Machine-learning estimates, not calculations

| Formula | Method | Remark | Work of separation [J/m²] |
|---|---|---|---|
| Fm-3m Pt(100) on Immm LiC(011) | ML-estimated r²SCAN+rVV10 | this method failed a lab check: work of separation | 2.39 |
| Pd(111) on BeAl2O4(101) (olivine structure) | ML-estimated r²SCAN+rVV10 | this method failed a lab check: a work of adhesion's change between two substrates | 1.38 |
| Pnma CuSbS2(001) on F-43m CdSe(100) | ML-estimated r²SCAN+rVV10 | - | 0.47 |
| Fm-3m Co2MnSi(111) on Pm-3m MgAg(100) | ML-estimated r²SCAN+rVV10 | - | 2.93 |
| Cu(110)/ScPt3(100) interface | ML-estimated r²SCAN+rVV10 | - | 3.46 |
| YZn(100)/TaO2(100) interface | ML-estimated r²SCAN+rVV10 | - | 2.17 |
| Rb2Se(110)/Cu3TaS4(110) interface | ML-estimated r²SCAN+rVV10 | - | 1.2 |
| P63/mmc Os(0001) on P63/mcm Y5Ge3(0001) | ML-estimated r²SCAN+rVV10 | - | 3.63 |
| Cu2GeTe3(010)/NaBr(110) interface | ML-estimated r²SCAN+rVV10 | this method failed a lab check: work of separation | 0.51 |
| I41md NbAs(001) on P63/mmc Hf(10-10) | ML-estimated r²SCAN+rVV10 | - | 4.39 |
| P42/mnm GeO2(100) on Amm2 BaTiO3(100) | ML-estimated r²SCAN+rVV10 | - | 1.03 |
| P-421m AgYTe2(001) on I4/mmm Rb2CaH4(001) | ML-estimated r²SCAN+rVV10 | - | 0.26 |
| BaPbO3(001)/RbErS2(10-14) interface | ML-estimated r²SCAN+rVV10 | - | 0.93 |
| Pnma GaO2H(100) on Pnma Sr3GeO(100) | ML-estimated r²SCAN+rVV10 | - | 0.94 |
| Nb(110) on a monoclinic tungsten trioxide-type WO3(010) substrate | ML-estimated r²SCAN+rVV10 | this method failed a lab check: a work of adhesion's change between two substrates | 2.61 |
| Ni(111)/SrNb4O6(001) interface | ML-estimated r²SCAN+rVV10 | - | 1.75 |
| ScVO4(101)/Si2N2O(110) interface | ML-estimated r²SCAN+rVV10 | - | 1.63 |
| P42/mnm TaO2(100) on P-3m1 CaMg2Bi2(0001) | ML-estimated r²SCAN+rVV10 | this method failed a lab check: work of separation | 0.99 |
| TaB2(10-11)/TaO2(110) interface | ML-estimated r²SCAN+rVV10 | - | 1.4 |
| Cd(0001)/ZrGe(110) interface | ML-estimated r²SCAN+rVV10 | - | 1.51 |
| Sr(111) on a rock salt-type SrO(110) substrate | ML-estimated r²SCAN+rVV10 | this method failed a lab check: a work of adhesion's change between two substrates | 1.12 |
| MgSiAs2(100)/Ba2TiO4(010) interface | ML-estimated r²SCAN+rVV10 | - | 1.57 |
| KNdTe2(10-11)/Sc2Te3(001) interface | ML-estimated r²SCAN+rVV10 | - | 0.37 |
| ZnGeN2(010)/tetragonal ZrO2(100) interface | ML-estimated r²SCAN+rVV10 | - | 1.46 |
| WTe2(001)/Cu2GeTe3(101) interface | ML-estimated r²SCAN+rVV10 | - | 0.44 |
| Os(0001)/SrAg5(0001) interface | ML-estimated r²SCAN+rVV10 | - | 3.05 |
| I41/amd Zr9S2(101) on Pbcm PbO(100) | ML-estimated r²SCAN+rVV10 | this method failed a lab check: work of separation | 1.39 |
| Ba(110) on a N-ended ε-Fe2N-type Ta2N(0001) substrate | ML-estimated r²SCAN+rVV10 | this method has passed no lab check, and failed one on pairs that react | 2.18 |
| Ru(0001)/HfW2(100) interface | ML-estimated r²SCAN+rVV10 | - | 5.37 |
| SrPd5(0001)/YGa2(0001) interface | ML-estimated r²SCAN+rVV10 | - | 4.04 |
| NiAl(110)/CaZrO3(100) interface | ML-estimated r²SCAN+rVV10 | this method failed a lab check: work of separation | 1.39 |
| Fm-3m ZrN(100) on R-3m SmSI(0001) | ML-estimated r²SCAN+rVV10 | this method failed a lab check: work of separation | 0.63 |